Task: estimate the ML-r2SCAN result for Tl3W on amorphous ZrO2 (remark: a learned potential made the glass; this method failed a lab check).
Answer: effective work function (EWF) 3.9 eV

Task: estimate the ML-r2SCAN and r2SCAN+rVV10 result for Ge3TeS2 (space group P-3m1, trigonal).
Answer: ε∞ 24

Task: estimate the ML-r2SCAN+rVV10 result for a trigonal MgCl2(0001)/cubic BaS(100) stack, lattice match 2 (remark: this method failed a lab check).
Answer: work of separation W_sep 0.2 J/m^2

Task: estimate the ML-r2SCAN+rVV10 result for Te0.52Zn0.27Se0.21 glass (remark: a learned potential made the glass).
Answer: Young's modulus of elasticity 25 GPa

Q: What does ML-r2SCAN give for Fr2SnAs2S6 (space group P-3m1)?
A: The static dielectric constant κ is 11.

Q: What does ML-r2SCAN+rVV10 give for Ce at infinite dilution in vanadium (space group P63/mmc, hexagonal)?
A: The heat of solution ΔH_sol from the pure element is 2.0 eV.

Task: estimate the ML-r2SCAN with HSE06 band edges result for Ge(111) covered by TaCr2 (remark: this method failed a lab check).
Answer: electron Schottky barrier 0.6 eV

Q: What does ML-r2SCAN give for the (103) facet of Fe3Pt (space group P4/nmm, tetragonal)?
A: The specific surface energy is 2.2 J/m^2.

Q: What does ML-r2SCAN+rVV10 with HSE06 band edges give for Pmmn Cu3Al(001) on Fm-3m LiH(100) (remark: this method failed a lab check)?
A: The electron Schottky barrier is 1.5 eV.

Q: What does ML-r2SCAN+rVV10 with HSE06 band edges give for Zr(0001)/Zr-terminated CaZrO3(010)?
A: The electron Schottky barrier is 1.3 eV.

Task: estimate the ML-r2SCAN result for crystalline Be3HfN4/amorphous SiO2 (remark: a learned potential made the glass; this method failed a lab check).
Answer: effective work function (EWF) 3.9 eV

Task: estimate the ML-r2SCAN+rVV10 with HSE06 band edges result for a trigonal Ge2Sb2Te5(0001)/α-B6O(10-11) heterostructure, lattice match 2.
Answer: valence band offset (film relative to the substrate) 1.2 eV

Q: What does ML-r2SCAN+rVV10 give for a cubic Bi4Si3O12(110)/6H SiC(10-10) stack (remark: this method failed a lab check)?
A: The work of separation W_sep is 2.3 J/m^2.

Q: What does ML-r2SCAN+rVV10 give for silicon calcium oxynitride glass (Ca/(Si+Ca) = 0.17, N/(N+O) = 0.38) (remark: a learned potential made the glass)?
A: The Young's modulus of elasticity is 117 GPa.

Task: estimate the ML-r2SCAN result for KSbS2 (space group C2/c, monoclinic).
Answer: hole mass 0.9 m₀

Task: estimate the ML-r2SCAN result for the interchange of one Ca atom and one Ta atom in orthorhombic calcium metatantalate (charge: 0).
Answer: defect formation energy E_form of a closely spaced antisite pair 4.0 eV

Q: What does ML-r2SCAN give for Sc2Ge2Se5 (space group P-3m1, trigonal)?
A: The rigidity modulus is 20 GPa.

Q: What does ML-r2SCAN give for Si(111) covered by ScPt3?
A: The interfacial energy per unit area (γ_int) is -0.1 J/m^2.

Q: What does ML-r2SCAN+rVV10, averaged at 300 K give for Ti2SnH4PbO8 (space group I4mm, tetragonal)?
A: The average hole effective mass is 1.2 m₀.

Q: What does ML-r2SCAN give for SrHfSnS5 (space group P212121)?
A: The effective mass of electrons is 0.7 m₀.

Q: What does ML-r2SCAN+rVV10 give for amorphous Zn48Sn34Si10Al8 oxide (remark: a learned potential made the glass)?
A: The energy of formation is -1.9 eV atom⁻¹.

Q: What does ML-HSE06 give for amorphous Ga50La35Sr15 oxynitride with 32% N (remark: a learned potential made the glass)?
A: The predicted band gap (tail states included) is 3.3 eV.

Task: estimate the ML-DD-r2SCANH with spin-orbit coupling result for Cs3Y2BiTe6 (space group C2/m, monoclinic).
Answer: predicted band gap 2.5 eV

Task: estimate the ML-r2SCAN result for TlCo3Bi18Ir3 (space group Cmmm, orthorhombic).
Answer: predicted band gap 0.0 eV